Predictions of a model fitted to DFT for possibly hypothetical materials (not first-principles results):

[an ML model of a dielectric-dependent hybrid with spin–orbit coupling] interface of K0.5Na0.5Ta0.25Nb0.75O3 with BiScO3, pseudomorphic on LaGa0.25Sc0.75O3(001) (remark: this method failed a lab check): Ev(first layer) - Ev(second layer) = -0.64 eV
[ML-r2SCAN meta-GGA] face-centered cubic Pt, dilute Rh solute: enthalpy of dissolution of the solute from its elemental form = -0.20 eV
[ML-r2SCAN meta-GGA] AlZr3La4Si4B12(1 1 0) slab (space group #21): surface formation energy = 1.69 J/m^2
[ML-r2SCAN+rVV10 with HSE06 band edges] ML PtTe2 in contact with Ni(111) (remark: this method failed a lab check): barrier height ΦBn = 1.00 eV